Estimates, from a fitted model

# ML-estimated static relative permittivity; ML-estimated bulk modulus B [gigapascals]; ML-estimated band gap [electronvolts]
PbSn0.65Ti0.35O3 is 524 110 3.34
MgTiNb2O8 (P2/c) is 25.1 170 3.71
CeZrO3 is 19.6 160 1.29
SnV4S8 is 14.8 77 0.24
FeSiCl6 is 4.72 16 3.62
DyHfTaO6 (#62) is 24.8 170 4.35
CeMnS3.2O0.8 is 16.9 62 1.39
SrNa2Ta2O7 is 38.5 110 3.85
chalcopyrite MgSnP2 is 10.8 63 1.93
Ba5Sr2Nb4B8O29 is 13.7 75 3.92
As6H4S24Zn7 is 8.8 28 2.59
TlCoO3 is 20.8 170 1.04
CoS8Se2Sn is 10.0 24 1.59
Sr2TaBiO6 is 68 120 3.02
Ti3SnO8 is 47.2 210 3.19
In4(Li2S6)3 is 12.5 44 2.45
Hf3TiO8 is 26.1 180 3.71
ScCd2SbO6 is 17.4 170 3.27
Sr5Ta3.8Nb0.2O15 is 34.9 130 4.31
NaV0.5Nb0.5O3 is 13.5 51 3.04
KNdNb2O7 is 52 90 3.60
HTaTeO6 is 19.8 100 3.59
Sr5Ta2.7Nb1.3O15 is 33.8 130 4.13
La0.56Dy1.44O3 (#206) is 13.5 140 5.03
LaScSSeO (#129) is 20.8 80 2.29
Ti3Zn6TeO15 is 23.9 150 3.28
ErGaO3 is 13.1 190 4.89
Mn0.95Cu0.05O is 20.0 150 3.37
Ca0.89Sr0.11MnO3 is 38.8 180 1.45
LuMn2SbO6 is 16.8 160 2.59
KSi2BiO6 is 9.4 46 4.09
Sm2ZnO4 is 15.4 130 4.31